Sr2Si [Pnma], Sb on Sr's site, in the growth that favours it most | ML-r²SCAN with HSE06 band edges (remark: further charges may be stable) | defect formation enthalpy with the Fermi energy at midgap: 1.84 eV
zinc aluminate (ZnAl$_{2}$O$_{4}$) [Fd-3m, No. 227], H in an interstitial position (H$_\text{i}$) | an ML model of the study of a defect (r²SCAN, against HSE06's band edges) (remark: further charges may be stable) | ΔE$_{f}$ of the defect at midgap under optimal growth conditions for its formation: 1.89 eV
sodium zinc antimonide (NaZnSb) [Pbca, No. 61], Al in an interstitial position (Al$_\text{i}$) | an ML model of the study of a defect (r²SCAN+rVV10, against HSE06's band edges) (remark: further charges may be stable) | ΔE$_{f}$ of the defect at midgap under optimal growth conditions for its formation: 2.71 eV
SiGeAs6Ir2 [Pc], Se on As's site | an ML model of the study of a defect (r²SCAN, against HSE06's band edges) (remark: further charges may be stable) | ΔE$_{f}$ of the defect at midgap under optimal growth conditions for its formation: 0.50 eV